# Learned estimates of DFT results for possibly hypothetical materials

formula	theory	remark	separation work [J/m^2]
barium (110) deposited on strontium fluoride (110) (fluorite type)	ML-r2SCAN+rVV10	this method failed a lab check	0.56
tantalum (110) deposited on BaO-terminated barium titanate (001) (cubic perovskite type)	ML-r2SCAN+rVV10	this method failed a lab check	1.21
gold (111) deposited on niobium disilicide (11−21) (C40 type)	ML-r2SCAN+rVV10	this method failed a lab check	2.58
rhenium (0001) deposited on strontium oxide (001) (rock salt type)	ML-r2SCAN+rVV10	this method failed a lab check	1.00
palladium (001) deposited on beryllium oxide (10−10) (wurtzite type)	ML-r2SCAN+rVV10	this method failed a lab check	0.93
copper (001) deposited on silicon nitride (0001) (β-silicon nitride structure)	ML-r2SCAN+rVV10	this method failed a lab check	1.80
Os(0001) on SnO2-ended BaSnO3(001) (cubic perovskite structure)	ML-r2SCAN+rVV10	this method failed a lab check	2.17
platinum (111) deposited on N-terminated tantalum nitride (11−21) (ε-TaN structure)	ML-r2SCAN+rVV10	this method failed a lab check	3.32